## RbGa₃F₈ (space group No. 2)
ML-r²SCAN+rVV10 results
conduction-band effective mass: 1.1 m_e

## Cs₂(HF)(BF₄)F (space group No. 8)
ML-r²SCAN results
conduction-band effective mass: 0.6 m_e

## Rb3CuAg3Hg3F14 (space group P21/m)
ML-r²SCAN results
conduction-band effective mass: 0.8 m_e

## Cu₂HoAlTe₄ (space group No. 82)
ML-r²SCAN results
conduction-band effective mass: 0.7 m_e

## Tl₂MnCl₅ (space group No. 44)
ML-r²SCAN+U results
conduction-band effective mass: 2.3 m_e

## Rb₂RePSe₂ (space group No. 19)
ML-r²SCAN results
conduction-band effective mass: 2.5 m_e

## Ba4LaNb2BiS6O6 (space group Pc)
ML-r²SCAN+U results
conduction-band effective mass: 1.4 m_e

## Na₃MoF₇ (space group No. 8)
ML-r²SCAN+U results
conduction-band effective mass: 15 m_e

## α-tantalum oxide phosphate
ML-r²SCAN results
conduction-band effective mass: 1.6 m_e

## Tl₂SeTe₂ (space group No. 36)
ML-r²SCAN+rVV10 results
conduction-band effective mass: 0.27 m_e

## CsTaCl2F4 (space group P42/mcm)
ML-r²SCAN results
conduction-band effective mass: 20 m_e

## Cs2NaTaTe4 (space group P-1)
ML-r²SCAN+rVV10 results
conduction-band effective mass: 1.6 m_e